Estimates for ideal, clean interfaces

## LaRh(001) [Cmcm] deposited on Tl(10-11) [P63/mmc]
ML-predicted r2SCAN+rVV10 results
work per unit area to separate the interface into two free surfaces: 1.64 J/m²

## Ce(111)/Ta2O5(110) (B-type pentoxide type) stack
ML-predicted r2SCAN+rVV10 results
remark: this method failed a lab check: a work of adhesion's change between two substrates
reversible work per unit area to separate the interface into two free surfaces: 2.37 J/m²

## Na(110) [Im-3m] deposited on SrNb4O6(001) [P4/mmm]
ML-predicted r2SCAN+rVV10 results
work per unit area to separate the interface into two free surfaces: 1.05 J/m²

## Nb(110)/Sc-terminated ScB2(11−21) (aluminium diboride type) stack
ML-predicted r2SCAN+rVV10 results
remark: this method has passed no lab check, and failed one on pairs that react
reversible work per unit area to separate the interface into two free surfaces: 2.72 J/m²

## YAg(110) [Pm-3m] deposited on Rb2ZnCl4(010) [Pnma]
ML-predicted r2SCAN+rVV10 results
remark: this method failed a lab check: work of separation
work per unit area to separate the interface into two free surfaces: 0.51 J/m²

## Nb3B4(001) [Immm] deposited on TiC(100) [Fm-3m]
ML-predicted r2SCAN+rVV10 results
work per unit area to separate the interface into two free surfaces: 3.5 J/m²

## Ru(0001) [P63/mmc] deposited on CaHBr(001) [P4/nmm]
ML-predicted r2SCAN+rVV10 results
remark: this method failed a lab check: work of separation
work per unit area to separate the interface into two free surfaces: 0.37 J/m²

## MoN(10-10) [P63mc] deposited on ThTe(110) [Pm-3m]
ML-predicted r2SCAN+rVV10 results
work per unit area to separate the interface into two free surfaces: 2.99 J/m²